Ba2Cu(ClO)2 is associated with an ML-estimated high-frequency permittivity of 4.10.